Learned estimates of DFT results for real and hypothetical materials (not first-principles results):

We ran ML-r²SCAN+rVV10 on a LaRh(010)/Rb₂PtCl₆(111) junction, lattice match 2 (remark: this method failed a lab check) and found that its ideal work of separation is 1.3 J m-2. When Cmcm TaB(010) on R-3m CuGaO2(01-12) is calculated with ML-r²SCAN+rVV10 (remark: this method failed a lab check), the ideal work of separation is 3.0 J m-2. We ran ML-r²SCAN+rVV10 on a trigonal La₂O₃(0001)/La₂O₂Se(0001) junction, lattice match 2 (remark: this method failed a lab check) and found that its ideal work of separation is 2.0 J m-2. We ran ML-r²SCAN+rVV10 on a Cr₅B₃(001)/MgGeAs₂(110) junction (remark: this method failed a lab check) and found that its ideal work of separation is 3.4 J m-2. When a TiSi(210)/NaTlO₂(101̄4) junction is calculated with ML-r²SCAN+rVV10 (remark: this method failed a lab check), the ideal work of separation is 2.3 J m-2. When a Li₂S(110)/Ge(111) junction is calculated with ML-r²SCAN+rVV10 (remark: this method failed a lab check), the ideal work of separation is 0.9 J m-2. When Im-3m V(100) on I-4 ZnIn2Te4(001), fit 2 is calculated with ML-r²SCAN+rVV10 (remark: this method failed a lab check), the ideal work of separation is 2.4 J m-2. We ran ML-r²SCAN+rVV10 on an Au(100)/TiW(111) [bcc (111)] junction (remark: this method failed a lab check) and found that its ideal work of separation is 4.3 J m-2.